Surrogate-model predictions for possibly hypothetical materials.

* Mg3PbSc2Sb2O12 in P-4m2: ML-r2SCAN energy of formation -2.6 eV per atom
* Ti3Fe6Sn3P22Au6 in P-1: ML-r2SCAN energy of formation -0.3 eV per atom